Estimated by a model fitted to DFT

formula & symmetry & case & method & remark & result \\
\hline
β-Ga2O3 & - & substitutional Be on the Ga site adjacent to B occupying one Ga site & estimated HSE06 & shallow levels aren't counted & transition level above valence band (0/-1) 1.37 eV \\
monoclinic ZrO2 & P21/c & Ti at a site normally held by Zr paired with Ti at a site normally held by Zr at nearest-neighbour distance & estimated HSE06 & shallow levels aren't counted & transition level below conduction band (+2/+1) 4.96 eV \\
CaF2 & - & vacancy-mediated Sc_Ca (V_Ca partner) carrying total charge -1, fluorite-type & ML-predicted r2SCAN & - & kinetic barrier to long-range diffusion 2.55 eV \\
BN & F-43m & Sr substituting for B paired with one Cl atom in place of a host N atom at nearest-neighbour distance & ML-HSE06 & shallow levels aren't counted & thermodynamic charge transition level (+2/+1) from the valence band 0.46 eV \\
zircon-type ZrSiO4 & - & Sc_Zr-Ti_Zr pair & ML-HSE06 & - & binding energy of the complex formed via Sc_Zr(0) + Ti_Zr(+1) → Sc_Zr–Ti_Zr(+1) 0.11 eV \\
monoclinic HfO2 & - & Ca occupying one Hf site as a nearest neighbour of Cd at a site normally held by Hf & estimated HSE06 & shallow levels aren't counted & transition level above valence band (-1/-2) 1.23 eV \\
hexagonal La2O3 & P-3m1 & interstitial Na next to an O interstitial & ML-predicted HSE06 & shallow levels aren't counted & +2/+1 level relative to the VBM 0.41 eV \\
GaSb & F-43m & Mo on Ga moving with a neighbouring V_Ga in the +1 charge state, zinc-blende & estimated r2SCAN & - & migration enthalpy 1.76 eV \\
CdTe & - & Ta on interstitial sites in charge state 0, zinc-blende & ML-estimated HSE06 & - & migration barrier 1.12 eV \\
wurtzite aluminum nitride & - & complex formed by interstitial nickel and interstitial vanadium & ML-HSE06 & shallow levels aren't counted & trap level E$_{t}$ − E$_{v}$ (4+/3+) 0.61 eV \\
sphalerite ZnSe & - & In on Zn's site next to Ta on Zn's site & ML-predicted HSE06 & - & association energy for In_Zn(+1) + Ta_Zn(0) → In_Zn–Ta_Zn(+1) 0.12 eV \\
SiGe & F-43m & migration of interstitial Ba, ordered zinc-blende, charge +2 & ML-HSE06 & - & migration barrier 1.59 eV \\
α-Al2O3 & - & S on O's site next to interstitial Al & surrogate HSE06 & - & binding energy for S_O(0) + Al_i(+3) → S_O–Al_i(+3) 0.56 eV \\
4H-SiC & - & N in place of one C atom beside Bi substituting for C & ML-estimated HSE06 & - & stabilization energy of the pair in Bi_C(+1) + N_C(+1) → Bi_C–N_C(+2) -0.14 eV \\
MgO & Fm-3m & Na on Mg's site next to interstitial vanadium (V, which isn't a vacancy) & ML-HSE06 hybrid DFT & shallow levels aren't counted & donor level (+/0) above E$_{v}$ 4.43 eV \\
SiO2 & P3221 & interstitial S atom in charge state +1, α-quartz & ML-estimated r2SCAN & - & hopping barrier for long-range diffusion 0.82 eV \\